Calculated results with some random noise added

monoclinic HfO2 (P21/c), empty Hf lattice site in the first coordination shell of the Li_i defect by approximate HSE06 (remark: the atom fills the vacancy) → location of ε(-1/-3) above the valence band edge 1.79 eV
Al2O3, interstitially diffusing Ni with charge 0, corundum by approximate r2SCAN → diffusion barrier (in all three dimensions) 1.98 eV